Machine-learning estimates, not calculations

- α-quartz SiO2, Sn_Si-N_i complex: estimated HSE06 (remark: shallow levels aren't counted) 0/-1 charge-state transition energy above the VBM 3.64 eV
- monoclinic HfO2, complex of the C_i defect and a single Co interstitial at nearest-neighbour separation: surrogate HSE06 (remark: shallow levels aren't counted) (+1/0) level measured from the valence band maximum 3.16 eV
- θ-Al2O3 (space group C2/m), Mn occupying one Al site paired with a single Nb atom replacing Al at nearest-neighbour distance: ML-estimated HSE06 (remark: shallow levels aren't counted) transition level above valence band (+2/+1) 2.03 eV
- 3C-SiC, S on the C sublattice as a nearest neighbour of P on the Si sublattice: surrogate HSE06 (remark: shallow levels aren't counted) transition level above valence band (+3/+2) 1.56 eV
- wurtzite AlN, nearest-neighbour pair of one W atom in place of a host Al atom and Li substituting for Al: estimated HSE06 (remark: shallow levels aren't counted) 0/-1 ionization level above the VBM 3.46 eV
- Hf0.5Zr0.5O2 in hafnia's polar orthorhombic form, with Hf and Zr in alternate (001) planes, H at an interstitial site and substitutional Be on the Hf site on neighbouring sites: estimated HSE06 (remark: shallow levels aren't counted) +1/-1 thermodynamic level (from VBM) 1.1 eV
- wurtzite BeO, zinc replacing a beryllium atom beside a tungsten atom occupying a beryllium site: ML-estimated HSE06 (remark: shallow levels aren't counted) location of ε(+3/+2) above the valence band edge 1.84 eV
- wurtzite ZnO, Zn_O-Co_i complex: ML-predicted HSE06 (remark: shallow levels aren't counted) transition level above valence band (+2/+1) 1.5 eV
- wurtzite GaN (space group P63mc), extra Cu atom between lattice sites with the Hf_Ga substitutional defect as its nearest neighbour: ML-estimated HSE06 (remark: shallow levels aren't counted) transition level above valence band (+2/0) 2.5 eV
- m-ZrO2, B_Zr-Cu_i complex: ML-HSE06 (remark: shallow levels aren't counted) ε(+3/+2) referenced to the valence band edge 0.35 eV
- hafnon, HfSiO4, Re at a Si site next to an extra, interstitial Na atom: ML-HSE06 (remark: shallow levels aren't counted) -1/-2 ionization level above the VBM 6.11 eV
- 2H-WSe2 (space group P63/mmc), first-neighbour pair formed by the Be_i defect and the Se monovacancy: ML-predicted HSE06 (remark: shallow levels aren't counted) +2/+1 level relative to the VBM 0.12 eV
- β-Ga2O3 (space group C2/m), single C interstitial in the first coordination shell of Sr occupying one Ga site: surrogate HSE06 (remark: shallow levels aren't counted) ε(+1/0) − E_V 2.84 eV
- bixbyite In2O3, nearest-neighbour configuration of a single Cl interstitial and an extra Fe atom between lattice sites: estimated HSE06 (remark: shallow levels aren't counted) thermodynamic +2/+1 level above the valence band 2.1 eV
- CaF2 (space group Fm-3m), Te_F substitution beside magnesium at a calcium site: surrogate HSE06 (remark: shallow levels aren't counted) +1/0 level relative to the VBM 3.78 eV
- InGaZnO4 (space group P2/m), hafnium replacing an indium atom paired with phosphorus on the zinc site, an ordered alloy: estimated HSE06 (remark: shallow levels aren't counted) ε(+4/+2) above the valence band maximum 2.07 eV